Ca4Mo3O10 (calcium molybdenum oxide) in I4/mmm by ML-r2SCAN => elastic constant C12 99 GPa
CoGeIn2O6 in R3 by ML-r²SCAN+U => elastic constant C12 166 GPa
TiTa3C4 (titanium tantalum carbide) in Pm-3m by ML-r2SCAN => elastic constant C12 138 GPa
Se4SrTe4W6 in P1 by ML-r2SCAN => elastic constant C12 30 GPa
Ce2ReC2 (cerium rhenium carbide) in Pnma by ML-r2SCAN => elastic constant C12 53 GPa
Sr-Sn-Bi compound Sr2Sn6Bi in P-3m1 by ML-r2SCAN => elastic constant C12 37 GPa
GeHfTe4 in Cm by ML-r²SCAN+rVV10 => elastic constant C12 13 GPa
V-Ru-In compound V6RuIn in Pm-3 by ML-r2SCAN => elastic constant C12 124 GPa
Sc3SiRh4 in R-3m by ML-r2SCAN => elastic constant C12 141 GPa
Sc-Cu-Ni-Pt compound Sc5Cu10Ni3Pt2 in C222_1 by ML-r2SCAN => elastic constant C12 114 GPa
Ba3Sr6Nb3Zn4Cu in Pmm2 by ML-r2SCAN => elastic constant C12 17 GPa
Cu2Ge4Ni5TeW3 in R-3m by ML-r2SCAN => elastic constant C12 111 GPa